Surrogate-model predictions

At the ML-estimated hybrid DFT (HSE06) level, the complex formed by a W-on-Hf substitution and a C-on-O substitution in monoclinic HfO2 (P21/c) shows a pair binding energy for C_{O}²⁻ + W_{Hf}⁰ → (C_{O}–W_{Hf})²⁻ (positive = bound) of 0.7 eV.
According to ML-predicted hybrid DFT (HSE06), the complex formed by a Li interstitial and a H interstitial in theta-Al2O3 has a pair binding energy for Fermi energy at the conduction band edge (positive = bound) of 0.56 eV.
At the ML-hybrid DFT (HSE06) level, the complex formed by a native N interstitial and a Be interstitial in GaN shows a pair binding energy for neutral defects (positive = bound) of 3.25 eV.
At the estimated hybrid DFT (HSE06) level, the complex formed by a Zn-on-C substitution and a Si-on-C antisite defect in 4H-SiC shows a pair binding energy for Fermi energy at the valence band edge (positive = bound) of 1.12 eV.